Approximate values from a learned model for materials that may not exist (not simulated directly)

When the point defect S_Ga in cubic AgGa5S8 (F-43m) is calculated with ML-r²SCAN with HSE06 band edges (remark: further charges may be stable), the transition level ε(+/0) measured from the VBM is 0.78 eV. We ran ML-DFT-HSE06 on the point defect Va_F in hexagonal CCdFKO3 (P-6c2) (remark: further charges may be stable) and found that its transition level ε(+/0) measured from the VBM is 3.94 eV. When the point defect W_Cl in monoclinic Cl2O2Pb4S (C2/m) is calculated with ML-DFT-HSE06 (remark: further charges may be stable), the transition level ε(+/0) measured from the VBM is 1.27 eV. We ran ML-r²SCAN with HSE06 band edges on the point defect O_i in orthorhombic Ba2O4Sn (Cmce) (remark: further charges may be stable) and found that its transition level ε(+/0) measured from the VBM is 0.95 eV. We ran ML-DFT-HSE06 on N on O's site in Ba2P2TeO9 (P-1) (remark: further charges may be stable) and found that its transition level ε(+/0) measured from the VBM is 0.93 eV. We ran ML-r²SCAN with HSE06 band edges on the point defect Zr_Zn in monoclinic Mg5O6Zn (C2/m) (remark: further charges may be stable) and found that its transition level ε(+/0) measured from the VBM is 5.15 eV. We ran ML-r²SCAN with HSE06 band edges on N on O's site in KTi2Al2As3O15 (R-3c) (remark: further charges may be stable) and found that its transition level ε(+/0) measured from the VBM is 1.41 eV. When the point defect Hf_i in tetragonal HfNi4Sb4Zr2 (P-42m) is calculated with ML-r²SCAN+rVV10 with HSE06 band edges (remark: further charges may be stable), the transition level ε(+/0) measured from the VBM is 0.74 eV. We ran ML-r²SCAN+rVV10 with HSE06 band edges on the point defect Cr_Mg in trigonal ordered Mg0.5Cd0.5Se (P3m1) (remark: further charges may be stable) and found that its transition level ε(+/0) measured from the VBM is 0.85 eV. We ran ML-DFT-HSE06 on the point defect N_O in monoclinic B2MgO5Sr (P21/c) (remark: further charges may be stable) and found that its transition level ε(+/0) measured from the VBM is 0.76 eV. When the point defect K_Ba in cubic BaO (Fm-3m) is calculated with ML-DFT-HSE06 (remark: further charges may be stable), the transition level ε(+/0) measured from the VBM is 0.01 eV. We ran ML-DFT-HSE06 on Cr on Ta's site in Ta3Cu6Ag3Ge2Te12Se4 (I-42d) (remark: further charges may be stable) and found that its transition level ε(+/0) measured from the VBM is 0.01 eV. When the point defect Va_O in tetragonal Ca9Cd4O17Sr4 (P4/mmm) is calculated with ML-DD-RSH-CAM (remark: further charges may be stable), the transition level ε(+/0) measured from the VBM is 3.16 eV. We ran ML-r²SCAN with HSE06 band edges on the point defect Cl_O in orthorhombic ordered Mg0.25Zn0.75O (Pmn21) (remark: further charges may be stable) and found that its transition level ε(+/0) measured from the VBM is 3.18 eV. When the point defect Sn_In in monoclinic AlIn2P3 (Cc) is calculated with ML-DD-RSH-CAM (remark: further charges may be stable), the transition level ε(+/0) measured from the VBM is 2.16 eV. When the point defect Fe_Ba in hexagonal BBa3O3P (P63/mmc) is calculated with ML-DFT-HSE06 (remark: further charges may be stable), the transition level ε(+/0) measured from the VBM is 0.45 eV.